Estimates from a network trained on simulations for real and hypothetical materials (not simulated directly)

compound, space group, method, birefringence Δn at long wavelengths
Ba2SmSbO6, P21/c, ML-r2SCAN shifted to the HSE06 gap, 0.0078
Eu2V2O7, C2, ML-r2SCAN+U shifted to the HSE06 gap, 0.40
yavapaiite-type BaMo(PO4)2, -, ML-r2SCAN shifted to the HSE06 gap, 0.075
Sr2Pb3O8, C2/m, ML-r2SCAN shifted to the HSE06 gap, 0.072
Ge14H10N2Se, C2/c, ML-r2SCAN+rVV10 shifted to the HSE06 gap, 0.196
Na6Ca2MgTeO9, Cm, ML-r2SCAN+rVV10 shifted to the HSE06 gap, 0.0210
C10H8N8Pt, C2/c, ML-r2SCAN+rVV10 shifted to the HSE06 gap, 0.44
Na3MgU2Se6, P21/c, ML-r2SCAN+rVV10 shifted to the HSE06 gap, 0.51
Sc2VBr8, C2/m, ML-r2SCAN+U+rVV10 shifted to the HSE06 gap, 0.139
wurtz-stannite Ag2CdSnS4, -, ML-r2SCAN shifted to the HSE06 gap, 0.059
CuScTe2, R3m, ML-r2SCAN+rVV10 shifted to the HSE06 gap, 0.112
Cu2SnF6, P-3, ML-r2SCAN+U shifted to the HSE06 gap, 0.173
STAS (Sr3Al3TaSi2O14), -, ML-r2SCAN shifted to the HSE06 gap, 0.0226
CuInHfSe3, P21/m, ML-r2SCAN shifted to the HSE06 gap, 0.196
Hg2FrHoF6, R3, ML-r2SCAN shifted to the HSE06 gap + SOC, 0.074
BaTiF6, C2/m, ML-r2SCAN shifted to the HSE06 gap, 0.030
LiAgZrSe3, P21/m, ML-r2SCAN shifted to the HSE06 gap, 0.263
GaKNpBr6, P-31c, ML-r2SCAN+rVV10 shifted to the HSE06 gap, 0.056
Tl2LiAc3S6, C2/m, ML-r2SCAN shifted to the HSE06 gap, 0.0212
RbNaMoS4, P21/m, ML-r2SCAN+rVV10 shifted to the HSE06 gap, 0.063
CsNa2LiCl4, Cmcm, ML-r2SCAN+rVV10 shifted to the HSE06 gap, 0.0063
AgGdW2O8, C2/m, ML-r2SCAN shifted to the HSE06 gap, 0.078
SnGa2Br6I2, C2/m, ML-r2SCAN+U+rVV10 shifted to the HSE06 gap, 0.120
BaMn2F6, P21/m, ML-r2SCAN shifted to the HSE06 gap, 0.0104